Estimated by a model fitted to DFT

{"formula": "P21/c Ag2SiS3(001) on P4/nmm PrOI(001)", "xc": "surrogate r2SCAN+rVV10", "interfacial work of separation [J/m²]": 0.2}
{"formula": "hexagonal Ti₃Se₄ (112̄0)/tetragonal CrO₂ (101)", "xc": "surrogate r2SCAN+rVV10", "interfacial work of separation [J/m²]": 1.2}
{"formula": "interface between Co (0001) and wolframite-structured MgWO₄ (1̄11)", "xc": "surrogate r2SCAN+rVV10", "remark": "this method failed a lab check: a work of adhesion's change between two substrates", "interfacial work of separation [J/m²]": 1}
{"formula": "orthorhombic Hf₃AlN (010)/orthorhombic Y₃Ge₅ (010)", "xc": "surrogate r2SCAN+rVV10", "interfacial work of separation [J/m²]": 2.9}
{"formula": "cubic NiMnSb (100)/cubic Ba₃SnO (100)", "xc": "surrogate r2SCAN+rVV10", "interfacial work of separation [J/m²]": 1.9}
{"formula": "fcc Cu (100)/monoclinic AlNbO₄ (110)", "xc": "surrogate r2SCAN+rVV10", "remark": "this method failed a lab check: work of separation", "interfacial work of separation [J/m²]": 1.1}
{"formula": "fcc Pb (111)/tetragonal Ni₂B (110)", "xc": "surrogate r2SCAN+rVV10", "interfacial work of separation [J/m²]": 2.8}
{"formula": "tetragonal MnIr (110)/cubic CaO (100)", "xc": "surrogate r2SCAN+rVV10", "remark": "this method failed a lab check: work of separation", "interfacial work of separation [J/m²]": 1.3}
{"formula": "P6/mmm LaZn5(10-10) on Pbam Pb3O4(100)", "xc": "surrogate r2SCAN+rVV10", "remark": "this method failed a lab check: work of separation", "interfacial work of separation [J/m²]": 3.4}
{"formula": "orthorhombic Zr₂Se (010)/hexagonal CaAgP (101̄0)", "xc": "surrogate r2SCAN+rVV10", "remark": "this method failed a lab check: work of separation", "interfacial work of separation [J/m²]": 2.4}
{"formula": "hexagonal Re (101̄0)/cubic SrSe (100)", "xc": "surrogate r2SCAN+rVV10", "remark": "this method failed a lab check: work of separation", "interfacial work of separation [J/m²]": 1.6}
{"formula": "tetragonal Fe₂B (211)/cubic C (100)", "xc": "surrogate r2SCAN+rVV10", "remark": "this method failed a lab check: work of separation", "interfacial work of separation [J/m²]": 4.8}